Learned estimates of DFT results for known or invented materials.

Ga$_2$Al$_2$SiO$_8$ (C2/m, No. 12) / ML-r2SCAN / c-axis hole effective mass: 4.1 m0
Cs$_6$K$_6$Hg$_3$Sb$_4$As$_2$ (P3m1, No. 156) / ML-r2SCAN+rVV10 / c-axis hole effective mass: 3.4 m0